Estimates for ideal, clean interfaces

Compound, Method, Remark, Work of separation [J/m²]
orthorhombic Y3Ge5(001)/cubic BAs(110), ML-r²SCAN+rVV10, this method failed a lab check: work of separation, 1.4
tetragonal CuInSe2(101)/monoclinic Sc2Si2O7(010), ML-r²SCAN+rVV10, -, 0.6
tetragonal CuGaSe2(110)/orthorhombic BaTiO3(010), ML-r²SCAN+rVV10, -, 1.1
hexagonal CrSb(10-10)/β-ThCl4(001), ML-r²SCAN+rVV10, this method failed a lab check: work of separation, 0.3
orthorhombic PdS2(001)/tetragonal ZnGeP2(100), ML-r²SCAN+rVV10, -, 0.3
cubic TaC(100)/cubic K2Pt(110), ML-r²SCAN+rVV10, this method failed a lab check: work of separation, 1.1
hexagonal Cr2AlC(0001)/rhombohedral Sb2TeSe2(0001), ML-r²SCAN+rVV10, this method failed a lab check: work of separation, 1.8
cubic LaNi2(100)/hexagonal InN(0001)A, ML-r²SCAN+rVV10, this method failed a lab check: work of separation, 3.2
orthorhombic PtGe2(101)/rock-salt LiF(100), ML-r²SCAN+rVV10, this method failed a lab check: work of separation, 0.4
tetragonal TaO2(110)/hexagonal Ho(10-11), ML-r²SCAN+rVV10, -, 3.3
rhombohedral Ti5Al2C3(0001)/cubic LaMg2(111), ML-r²SCAN+rVV10, -, 2.7
AlB2-type YSi2(10-11)/monoclinic Pd5B2(100), ML-r²SCAN+rVV10, -, 2.9
V(110) on SiO2(0001) (quartz structure), ML-r²SCAN+rVV10, this method failed a lab check: a work of adhesion's change between two substrates, 0.3
orthorhombic Rb2PtS2(001)/cubic ScN(100), ML-r²SCAN+rVV10, -, 0.3
Fm-3m TaN(100) on C2/c Pd5B2(201), ML-r²SCAN+rVV10, -, 2.7
cubic CdF2(111)/cubic ZnS(110), ML-r²SCAN+rVV10, -, 0.5
fcc Ni(100)/tetragonal PdHg(101), ML-r²SCAN+rVV10, -, 3.3
orthorhombic Ag2GeO3(011)/tetragonal SnO2(100), ML-r²SCAN+rVV10, -, 1.4
cubic SrMg(111)/monoclinic ScNbO4(110), ML-r²SCAN+rVV10, this method failed a lab check: work of separation, 1.4
tetragonal PdHg(101)/hexagonal NbSi2(10-11), ML-r²SCAN+rVV10, -, 2.6
Fd-3m LaPt2(110) on P63/mmc LiO(11-20), ML-r²SCAN+rVV10, this method failed a lab check: work of separation, 3.7
P63/mmc AuSn(0001) on I4/m Ti5Te4(100), ML-r²SCAN+rVV10, -, 1.2
bcc W(111)/hexagonal NbN(10-11), ML-r²SCAN+rVV10, -, 5.1
InSe(0001) [P-6m2]/tetragonal Th2N2Te(101), ML-r²SCAN+rVV10, -, 0.5
tetragonal Co2B(110)/bcc Li(110), ML-r²SCAN+rVV10, -, 2.6
P6/mmm BaAg5(0001) on R-3m PtTe(0001), ML-r²SCAN+rVV10, -, 1.1
bcc Mo(110)/cubic HoTe(100), ML-r²SCAN+rVV10, -, 2.3
Pm-3m NdB6(111) on Fm-3m SrS(100), ML-r²SCAN+rVV10, this method failed a lab check: work of separation, 0.6
cubic TiN(100)/cubic LaMg2(111), ML-r²SCAN+rVV10, -, 1.4
orthorhombic SrSnO3(010)/orthorhombic SiS2(010), ML-r²SCAN+rVV10, -, 0.4
tetragonal Ti4O5(001)/orthorhombic YF3(010), ML-r²SCAN+rVV10, this method failed a lab check: work of separation, 0.9
cubic MgPd(100)/tetragonal LaOBr(001), ML-r²SCAN+rVV10, this method failed a lab check: work of separation, 0.5